Estimates only: a machine-learned model predicted what each named method would give, and no value below is a calculation or measurement. Some random noise has been added.

Question: For zinc (0001) deposited over a sheet density of 1.2e15 Cl atoms per cm² on Ti-terminated Ti₂AlC (0001) (remark: not checked against measurements), what is the film-substrate work of separation (including relaxation, with the impurity remaining on the surface where it is more stable) in ML-predicted r2SCAN meta-GGA? Answer: 0.07 J m⁻².
We report the ML-predicted r2SCAN+rVV10 relaxed work of separation for a layer of niobium (110) on a substrate of Ru-terminated ruthenium monosilicide (111) with an amount of Cl equivalent to 1 ML sandwiched between them (remark: this method has passed no lab check, and failed one on pairs that react) as 0.8 J m⁻².
Property: work of separation; system: the copper (111)/nickel germanide (011) stack with 14.0 atoms of N per square nanometre between the layers (remark: this method has passed no lab check, and failed one on pairs that react); ML-predicted r2SCAN+rVV10 value: 0.3 J m⁻².
Property: work of adhesion (energy per area to part the interface into relaxed surfaces, leaving the impurity where the energy is lower); system: aluminum fluoride (01-12) coated with Al₃Sc (111), with 9.7 atoms of B per square nanometre at the boundary (remark: not checked against measurements); ML-predicted r2SCAN meta-GGA value: about 0.5 J m⁻².
For the relaxed separation energy per unit area of silver (001) on Si-terminated trivanadium silicide (111) with 8.8 O atoms per square nanometre where the two meet (remark: this method has passed no lab check, and failed one on pairs that react), ML-predicted r2SCAN+rVV10 yields 1.2 J m⁻².
For a system consisting of the CuAu (101)/C49-type titanium disilicide (010) interface with 1.3e15 atoms/cm² of Ti (remark: this method has passed no lab check, and failed one on pairs that react), the ML-predicted r2SCAN+rVV10 interfacial work of separation (both surfaces relaxed, impurity retained by the one that binds it more strongly) is about 3.9 J m⁻².
Q: What is the ML-predicted r2SCAN+rVV10 relaxed work of separation for the aluminum (111)/tantalum disilicide (11-21) junction incorporating N at a coverage of 0.33 ML (remark: this method has passed no lab check, and failed one on pairs that react)? A: 1.86 J m⁻².
If ML-predicted r2SCAN+rVV10 is used for thallium (0001) in contact with platinum silicide (011) across an interface containing 6.9 atoms/nm² of F (remark: this method has passed no lab check, and failed one on pairs that react), the resulting relaxed separation energy per unit area is 1.1 J m⁻².
Entry for the indium (101)/magnesium fluoride (110) interface with Si at 10.1 atoms per nm² (remark: this method failed a lab check: a work of adhesion's change between two substrates): ML-predicted r2SCAN+rVV10 work of separation (relaxed separated slabs minus the joined interface, per unit area, with the impurity on its preferred side) = 0.5 J m⁻².
With ML-predicted r2SCAN+rVV10, the relaxed separation energy per unit area for the rhodium (001)/calcium fluoride (111) stack with 0.40 ML of H between the layers (remark: this method failed a lab check: a work of adhesion's change between two substrates) is 0.4 J m⁻².
For a system consisting of bismuth (0001) on aluminum nitride (10-10) with C at 1.50 monolayer coverage trapped beneath the film (remark: not checked against measurements), the ML-predicted r2SCAN meta-GGA work of adhesion (energy per area to part the interface into relaxed surfaces, leaving the impurity where the energy is lower) is 0.7 J m⁻².
Note on the interface between tungsten (110) and WC-terminated ditungsten carbide (110) containing an amount of N equivalent to 0.18 ML (remark: this method has passed no lab check, and failed one on pairs that react): relaxed separation work (lower of the values for leaving the impurity on the film or on the substrate) with ML-predicted r2SCAN+rVV10 is about 4.6 J m⁻².
For the chromium (110)/TiSi-terminated pentatitanium trisilicide (10-11) junction incorporating an amount of N equivalent to 0.85 ML (remark: this method has passed no lab check, and failed one on pairs that react), ML-predicted r2SCAN+rVV10 gives the relaxed interfacial work of separation as 2.9 J m⁻².
Within ML-predicted r2SCAN+rVV10, the relaxed interfacial work of separation for the copper (111)/B-terminated rhenium diboride (0001) interface after the addition of Ti at a coverage of 0.22 ML (remark: this method has passed no lab check, and failed one on pairs that react) comes to 1.9 J m⁻².
Modelling molybdenum (110) bonded to dimolybdenum carbide (101) with 0.92 ML of B in between (remark: this method has passed no lab check, and failed one on pairs that react) with ML-predicted r2SCAN+rVV10, one finds that the relaxed separation work (lower of the values for leaving the impurity on the film or on the substrate) is 5.3 J m⁻².
For the relaxed separation work (lower of the values for leaving the impurity on the film or on the substrate) for the platinum (111)/lithium oxide (111) interface after the addition of 9.5 atoms of H per square nanometre (remark: not checked against measurements), the ML-predicted r2SCAN meta-GGA value is about 0.8 J m⁻².
Applied to the silver (111)/Hf-terminated hafnium diboride (0001) stack with 6.7 Cl atoms per square nanometre between the layers (remark: not checked against measurements), ML-predicted r2SCAN meta-GGA gives the interfacial work of separation (both surfaces relaxed, impurity retained by the one that binds it more strongly) as 0.1 J m⁻².
Within ML-predicted r2SCAN+rVV10, the work of adhesion (energy per area to part the interface into relaxed surfaces, leaving the impurity where the energy is lower) for a layer of copper (111) on a substrate of rhodium silicide (001) with a sheet density of 8.0e14 Al atoms per cm² sandwiched between them (remark: this method has passed no lab check, and failed one on pairs that react) comes to about 2.8 J m⁻².
